Values estimated by a neural network for possibly hypothetical materials (not first-principles results)

ML-DFT-r2SCAN run on tetragonal ZrPt9Ga2 [P4/mmm] finished: plasma frequency ωp = 3.34 eV
ML-DFT-r2SCAN run on monoclinic Re2Ge3 [C2/c] finished: plasma frequency ωp = 2.13 eV